Machine-learning estimates, not calculations

Crystal & Space group & Case & Method & Result \\
\hline
3C-SiC & F-43m & Ge_C-Te_Si complex & estimated HSE06 & energy released by the reaction Ge_C(0) + Te_Si(+2) → Ge_C–Te_Si(+2) 0.09 eV \\
silicon & - & F_i-H_i complex & ML-predicted HSE06 & binding energy evaluated at the conduction band's bottom 0.89 eV \\
monoclinic HfO2 & - & vacancy of O next to interstitial Ni & estimated HSE06 & pair binding energy for a Fermi level at the host's own trapped hole's level -1.52 eV \\
wurtzite GaN & - & C on N's site next to Cl on N's site & estimated HSE06 & binding energy (positive if they attract) (C_N(-1) + Cl_N(+2) → C_N–Cl_N(+1)) 1 eV \\